# Values estimated by a neural network (not first-principles results)

When Ti6CuIn (P4/mmm) is calculated with ML-DFT-r2SCAN, the solar absorptance αs (opaque) is 41 %.

We ran ML-DFT-r2SCAN on Mg2AgPd5 (Pbam) and found that its solar absorptance αs (opaque) is 35 %.

When BaMg2IrAl (P4/mmm) is calculated with ML-DFT-r2SCAN, the solar absorptance αs (opaque) is 60 %.

We ran ML-DFT-r2SCAN on Zn3CuIn (C2/m) and found that its solar absorptance αs (opaque) is 20 %.

When La6GaP2Te3 (C2/m) is calculated with ML-DFT-r2SCAN, the solar absorptance αs (opaque) is 65 %.

When SrAs2P (P-1) is calculated with ML-DFT-r2SCAN, the solar absorptance αs (opaque) is 65 %.

We ran ML-DFT-r2SCAN on La8Tl3As4PAu8 (Pc) and found that its solar absorptance αs (opaque) is 51 %.

We ran ML-DFT-r2SCAN on Sc4Ta2Ru2Pt3 (C222) and found that its solar absorptance αs (opaque) is 44 %.

When Sc5ZrGa6 (Cmmm) is calculated with ML-DFT-r2SCAN, the solar absorptance αs (opaque) is 42 %.

We ran ML-DFT-r2SCAN on NaTm2Mg2Ni3As4 (P6_3/mmc) and found that its solar absorptance αs (opaque) is 57 %.

When NiSc6Se5 (C2/m) is calculated with ML-DFT-r2SCAN, the solar absorptance αs (opaque) is 61 %.

When NiPt4Cu3 (I4/mmm) is calculated with ML-DFT-r2SCAN, the solar absorptance αs (opaque) is 29 %.

When La3InAg3 (Imm2) is calculated with ML-DFT-r2SCAN, the solar absorptance αs (opaque) is 39 %.

We ran ML-DFT-r2SCAN on La4Zn3Sn (P4/mmm) and found that its solar absorptance αs (opaque) is 40 %.

We ran ML-DFT-r2SCAN on HfTaBi8Ru2Rh2 (C2/m) and found that its solar absorptance αs (opaque) is 43 %.

We ran ML-DFT-r2SCAN on Zr4PdCu2 (R-3m) and found that its solar absorptance αs (opaque) is 39 %.

We ran ML-DFT-r2SCAN on Y4C2TeS (P-6m2) and found that its solar absorptance αs (opaque) is 67 %.

When Zr6Sc3Cr2SnPd12 (Pm) is calculated with ML-DFT-r2SCAN, the solar absorptance αs (opaque) is 45 %.

We ran ML-DFT-r2SCAN on La2Fe7AgGe3Pt3 (C2/m) and found that its solar absorptance αs (opaque) is 42 %.

When Pd13Nb3 (Amm2) is calculated with ML-DFT-r2SCAN, the solar absorptance αs (opaque) is 38 %.

We ran ML-DFT-r2SCAN on Mg4RuIrGe2 (P-6m2) and found that its solar absorptance αs (opaque) is 46 %.

We ran ML-DFT-r2SCAN on Mg6SnGeRh4 (P4mm) and found that its solar absorptance αs (opaque) is 39 %.

We ran ML-DFT-r2SCAN on Ti4GaC2Se (P-6m2) and found that its solar absorptance αs (opaque) is 48 %.

We ran ML-DFT-r2SCAN on RhAuSi2 (Pmmn) and found that its solar absorptance αs (opaque) is 48 %.

We ran ML-DFT-r2SCAN on Zn4GaHgGe2Ir4 (P2/m) and found that its solar absorptance αs (opaque) is 46 %.

When Ta2Nb2Pd (I4/mmm) is calculated with ML-DFT-r2SCAN, the solar absorptance αs (opaque) is 34 %.

We ran ML-DFT-r2SCAN on TiNiZn (Cmcm) and found that its solar absorptance αs (opaque) is 43 %.

When Sc2MgAl9 (P4/mmm) is calculated with ML-DFT-r2SCAN, the solar absorptance αs (opaque) is 30 %.

We ran ML-DFT-r2SCAN on LaCu4Mo2 (I4/mmm) and found that its solar absorptance αs (opaque) is 40 %.

When Ba3CuGa3 (C2/m) is calculated with ML-DFT-r2SCAN, the solar absorptance αs (opaque) is 48 %.

When Ta4Ti5Al3Fe5 (P4/mmm) is calculated with ML-DFT-r2SCAN, the solar absorptance αs (opaque) is 43 %.

When ScNb2B8MoW5 (Pbam) is calculated with ML-DFT-r2SCAN, the solar absorptance αs (opaque) is 40 %.